Estimates, from a fitted model

For each compound: ML-estimated E_g [electron-volts]; ML-estimated formation enthalpy per atom [eV/atom]
Ba4GeTe6: 1.05 -1.5
GePbO4: 2.26 -1.4
Sr0.18Zr0.82ZnCu2S4: 2.06 -1.0
La0.8Nb3Tm0.2S6: 0.62 -1.6
Al0.71In0.29As0.76N0.24: 1.31 -0.51
CsCd2InTe4: 1.74 -0.66
P-42m Ag2NaNbS4: 2.38 -0.74
Rb2NaTiF6: 3.09 -3.4